A fitted model's guesses for known or invented materials:

Calculations on amorphous aluminum silicon scandium oxide (Si/(Al+Si+Sc) = 0.35, Sc/(Al+Si+Sc) = 0.23) with ML-r2SCAN+rVV10 (remark: a learned potential made the glass) yield a mass per unit volume of 2.96 g/cm^3.
Calculations on triclinic RuWO<sub>5</sub> (space group P1) with ML-r2SCAN+rVV10, from the Fermi surface yield an average plasma frequency of 0.99 eV.
Calculations on an a-Y<sub>0.7</sub>Ca<sub>0.3</sub>O<sub>1.35</sub>/GaSb gate stack with ML-r2SCAN with hybrid band edges (remark: a learned potential made the glass; this method failed a lab check) yield a conduction band offset (insulator relative to the semiconductor) of 1.97 eV.
Calculations on S vacancy in Ac2As3O8S2 (space group Pnnm) (in the growth that favours it most) with ML-r2SCAN with HSE06 band edges (remark: further charges may be stable) yield a defect formation energy E^f for a mid-gap Fermi level of 1.04 eV.
Calculations on a neutral La-site vacancy (V<sub>La</sub>) in orthorhombic La<sub>5</sub>In<sub>2</sub>Te<sub>2</sub> (space group Cmce) (La-rich conditions) with ML-r2SCAN+rVV10 yield a formation enthalpy of 1.61 eV.
Calculations on amorphous Ni-Mo-B (35 at.% Mo and 19 at.% B, balance Ni) with ML-r²SCAN (remark: a learned potential made the glass; the modulus is about 15% above a fully relaxed glass's) yield a modulus of elasticity in tension of 177 GPa.
Calculations on ZnSe (110) (F-43m) contacted by ThGe (100) (Fm-3m) with ML-r2SCAN+rVV10 with HSE06 band edges (remark: this method failed a lab check) yield an electron Schottky barrier of 0.77 eV.
Calculations on amorphous Si-Te-Se-Ge-Sb (26 at.% Te, 18 at.% Se, 17 at.% Ge and 7 at.% Sb, balance Si) with ML-r2SCAN+D3 (remark: a learned potential made the glass) yield an estimated band gap excluding tail states of 1.30 eV.
Calculations on H at an interstitial site (H<sub>i</sub>) in rhombohedral Li<sub>4</sub>SrP<sub>2</sub> (space group R-3m) (at the chemical potential limit most favorable to the defect) with ML-r2SCAN with HSE06 band edges (remark: further charges may be stable) yield a defect formation energy E^f for a mid-gap Fermi level of 1.24 eV.
With ML-r2SCAN with HSE06 band edges, we obtain for S on Hg's site in HgZnS2 (space group Pmn21) (in the growth that favours it most) (remark: further charges may be stable) a defect formation energy E^f for a mid-gap Fermi level of 1.52 eV.
With ML-r²SCAN, we obtain for cubic CuSi<sub>3</sub>Ge<sub>3</sub>O<sub>11</sub> (space group P4<sub>3</sub>32) an estimated energy gap of 0.84 eV.
Calculations on tetragonal GeInAlSe<sub>4</sub> (space group I-4) with ML-evGW0 yield an estimated energy gap of 2.36 eV.
Calculations on tetragonal Ba<sub>3</sub>CuO<sub>5</sub> (space group I4/mcm) with ML-r2SCAN+U yield a bulk modulus B<sub>0</sub> of 76 GPa.
Calculations on trigonal Sb<sub>3</sub>TeBr<sub>4</sub>Cl<sub>3</sub> (space group P3m1) with ML-r²SCAN yield an electronic dielectric permittivity ε<sub>el</sub> (r2SCAN meta-GGA) of 5.42.
With ML-TASK, we obtain for monoclinic Sr<sub>3</sub>LaSc<sub>2</sub>Al<sub>7</sub>N<sub>12</sub> (space group C2/c) an estimated energy gap of 3.26 eV.
Calculations on Li on Hg's site in HgZnTe2 (space group Pmn21) with ML-HSE (remark: further charges may be stable) yield a (+1/0) defect level above the top of the valence band of 0.01 eV.
Calculations on a neutral Sb vacancy in Ce2Fe4Sb2WN3 (space group Cmcm) (Sb-rich) with ML-r²SCAN yield a formation enthalpy of 1.75 eV.
Calculations on the monoclinic Pd<sub>5</sub>Sn (401) surface (space group C2/m) with ML-r²SCAN yield an electron work function of 4.89 eV.
With ML-HSE, we obtain for CrInWO6 (space group P312) an estimated energy gap of 3.34 eV.
With ML-r2SCAN+rVV10 with HSE06 band edges, we obtain for the LaAlO<sub>3</sub> (11−20)/Pt (111) interface an electron Schottky barrier of 2.35 eV.
Calculations on orthorhombic Mn<sub>2</sub>Re<sub>3</sub>NiB<sub>3</sub> (space group Fmmm) with ML-r²SCAN yield a modulus of rigidity of 161 GPa.
Calculations on the monoclinic Sr<sub>2</sub>In<sub>2</sub>Ge<sub>3</sub> (31-1) surface (space group C2/m) with ML-r²SCAN yield a surface energy σ of 0.55 J m⁻².
With ML-r²SCAN, we obtain for monoclinic Rb<sub>6</sub>Ge<sub>2</sub>O<sub>7</sub> (space group P2<sub>1</sub>/c) an estimated energy gap of 3.55 eV.
Calculations on monoclinic KZnInBr<sub>4</sub> (space group P2<sub>1</sub>/m) with ML-r2SCAN+rVV10 yield an electron effective mass m* of 0.77 m₀.